Machine-learning estimates, not calculations

compound; space group; case; functional; remark; result
theta-Al2O3; -; germanium–tellurium defect pair (Ge_Al–Te_O); ML-hybrid DFT (HSE06); -; binding energy (positive if they attract) (between neutral defects) 0.74 eV
MgO; Fm-3m; Sr migration by the vacancy mechanism, rock-salt, on Mg's site, paired with a vacancy of Mg, charge -2; ML-estimated DFT (r2SCAN); -; migration barrier 2.46 eV
cuprite (Cu2O); -; hafnium–vacancy defect pair (Hf_Cu–v_O); ML-predicted hybrid DFT (HSE06); shallow levels aren't counted; transition level above valence band (+1/0) 1.46 eV
α-quartz GeO2; -; lanthanum–tungsten defect pair (La_Ge–W_Ge); ML-predicted hybrid DFT (HSE06); -; binding energy (positive if they attract) (La_Ge(+1) + W_Ge(+2) → La_Ge–W_Ge(+3)) -0.26 eV
2H-WS2; -; bromine–tin defect pair (Br_S–Sn_W); ML-hybrid DFT (HSE06); -; binding energy (positive if they attract) (between neutral defects) 1.88 eV
cubic diamond (C); -; beryllium–oxygen defect pair (Be_C–O_i); surrogate hybrid DFT (HSE06); -; binding energy (positive if they attract) (Be_C(-1) + O_i(0) → Be_C–O_i(-1)) 2.35 eV
rhombohedral perovskite LaAlO3; -; germanium–sulfur defect pair (Ge_La–S_O); estimated hybrid DFT (HSE06); -; binding energy (positive if they attract) (Ge_La(-3) + S_O(0) → Ge_La–S_O(-3)) 1.02 eV
zinc-blende ZnS; -; oxygen–vacancy defect pair (O_S–v_Zn); ML-estimated hybrid DFT (HSE06); -; binding energy (positive if they attract) (between neutral defects) 0.77 eV
o-HfO2; Pca21, orthorhombic; lutetium–lutetium defect pair (Lu_Hf–Lu_Hf); ML-estimated hybrid DFT (HSE06); shallow levels aren't counted; transition level above valence band (+1/0) 0.47 eV
h-BN; P63/mmc; O on N's site next to interstitial Co; estimated hybrid DFT (HSE06); -; binding energy (positive if they attract) (O_N(0) + Co_i(-1) → O_N–Co_i(-1)) 1.6 eV
sphalerite ZnTe; -; gallium–silicon defect pair (Ga_Zn–Si_Zn); estimated hybrid DFT (HSE06); -; binding energy (positive if they attract) (Ga_Zn(-1) + Si_Zn(0) → Ga_Zn–Si_Zn(-1)) 0.57 eV
sinoite (Si2N2O); -; lutetium substitutional on silicon paired with interstitial vanadium; ML-hybrid DFT (HSE06); -; binding energy (positive if they attract) (Lu_Si(-1) + vanadium_i(+1) → Lu_Si–vanadium_i(0)) 1.39 eV
alpha-GaN; -; lithium–molybdenum defect pair (Li_Ga–Mo_Ga); ML-predicted hybrid DFT (HSE06); shallow levels aren't counted; transition level above valence band (+2/+1) 0.26 eV
B3 AlAs; -; aluminum–vacancy defect pair (Al_As–v_Al); ML-hybrid DFT (HSE06); -; binding energy (positive if they attract) (Al_As(0) + v_Al(-1) → Al_As–v_Al(-1)) 2.17 eV
α-quartz SiO2; P3221; Hf on Si's site next to S on O's site; estimated hybrid DFT (HSE06); -; binding energy (positive if they attract) (between neutral defects) 0.08 eV
3C-SiC; F-43m, cubic; interstitial beryllium diffusion, charge state 0; ML-predicted DFT (r2SCAN); -; migration barrier 2.17 eV
β-Si3N4; P63/m, hexagonal; interstitial gallium diffusion, charge state -1; ML-hybrid DFT (HSE06); -; migration barrier 0.22 eV
Ge; Fd-3m; Hf migration by the interstitial mechanism, diamond-cubic, charge +4; ML-DFT (r2SCAN); -; migration barrier 1.49 eV
wurtzite AlN; P63mc; Ga on Al's site next to Mn on Al's site; ML-estimated hybrid DFT (HSE06); shallow levels aren't counted; transition level above valence band (0/-1) 2.35 eV
monoclinic Ga2O3; -; zirconium–zirconium defect pair (Zr_Ga–Zr_Ga); ML-estimated hybrid DFT (HSE06); -; binding energy (positive if they attract) (Fermi level at the host's own trapped hole's level) -0.31 eV
ordered ferroelectric HfZrO4; Pc, monoclinic; interstitial barium diffusion, charge state +2; ML-DFT (r2SCAN); -; migration barrier 1.85 eV
bixbyite Y2O3; -; lithium–zinc defect pair (Li_Y–Zn_Y); estimated hybrid DFT (HSE06); shallow levels aren't counted; transition level above valence band (0/-1) 1.29 eV
hexagonal La2O3; -; sodium–selenium defect pair (Na_La–Se_O); ML-predicted hybrid DFT (HSE06); shallow levels aren't counted; transition level above valence band (+6/+4) 0.52 eV
HfSiO4; I41/amd; K on Si's site next to La on Hf's site; ML-estimated hybrid DFT (HSE06); -; binding energy (positive if they attract) (K_Si(+2) + La_Hf(0) → K_Si–La_Hf(+2)) 0.61 eV
cubic In2O3; -; molybdenum–titanium defect pair (Mo_In–Ti_In); ML-estimated hybrid DFT (HSE06); -; binding energy (positive if they attract) (Fermi level at the conduction band's bottom) -0.29 eV
wurtzite ZnO; P63mc, hexagonal; interstitial arsenic diffusion, charge state +5; ML-estimated hybrid DFT (HSE06); -; migration barrier 2.02 eV
InGaZnO4; P2/m, monoclinic; lithium–antimony defect pair (Li_Zn–Sb_Ga), an ordered alloy; ML-hybrid DFT (HSE06); -; binding energy (positive if they attract) (Li_Zn(-1) + Sb_Ga(+2) → Li_Zn–Sb_Ga(+1)) 0.84 eV
zinc-blende GaAs; F-43m; Ag on Ga's site next to Ba on Ga's site; surrogate hybrid DFT (HSE06); -; binding energy (positive if they attract) (Fermi level at mid-gap) -0.02 eV
cubic InP; F-43m, cubic; carbon–chromium defect pair (C_P–Cr_i); surrogate hybrid DFT (HSE06); -; binding energy (positive if they attract) (C_P(-1) + Cr_i(+2) → C_P–Cr_i(+1)) 1.06 eV
rutile TiO2; P42/mnm; K on Ti's site next to a vacancy of O; estimated hybrid DFT (HSE06); -; binding energy (positive if they attract) (between neutral defects) 5.31 eV
α-CaF2; -; aluminum–aluminum defect pair (Al_Ca–Al_Ca); ML-estimated hybrid DFT (HSE06); -; binding energy (positive if they attract) (Al_Ca(-1) + Al_Ca(0) → Al_Ca–Al_Ca(-1)) 1.01 eV
zircon-type ZrSiO4; I41/amd, tetragonal; interstitial germanium diffusion, charge state 0; ML-estimated DFT (r2SCAN); -; migration barrier 0.62 eV